Rough figures, taken from calculations and perturbed at random.

Approximate r2SCAN+rVV10 with HSE06 band edges | RbCl(100) [Fm3̄m] on top of HfO₂(001) [P4₂/nmc] | conduction band offset (RbCl relative to HfO₂) | about 1.07 eV
Note that the approximate r2SCAN+rVV10 with HSE06 band edges conduction band offset (FeF₂ relative to SnS) for FeF₂(101) [P4₂/mnm] on top of SnS(100) [Pnma] is 1.5 eV.
The approximate r2SCAN+rVV10 with HSE06 band edges number for the conduction band offset (AlInP₂ relative to BaMoO₄) of AlInP₂(001) [P4̄m2] [zincblende (100)] on top of BaMoO₄(001) [I4₁/a] is about 0.7 eV.
This section concerns GeO₂(110) [P4₂/mnm] on top of AlGaAs₂(100) [P4̄m2] [zincblende (110)], whose conduction band offset (GeO₂ relative to AlGaAs₂) in approximate r2SCAN+rVV10 with HSE06 band edges is -1.0 eV.
The short answer is that the approximate r2SCAN+rVV10 with HSE06 band edges conduction band offset (HfO₂ relative to ZnTe) for HfO₂(110) [Pca2₁] on top of ZnTe(110) [F4̄3m] is about 0.4 eV.
The conduction band offset (GdTaO₄ relative to AlNbO₄) obtained with approximate r2SCAN+rVV10 with HSE06 band edges for P2/c GdTaO4(001) on C2/m AlNbO4(20-1) (remark: 4f levels left out) is -0.58 eV.
The table lists the approximate r2SCAN+rVV10 with HSE06 band edges conduction band offset (LaGaO₃ relative to GaSb) for Pnma LaGaO3(001) on F-43m GaSb(110) as about 1.05 eV.
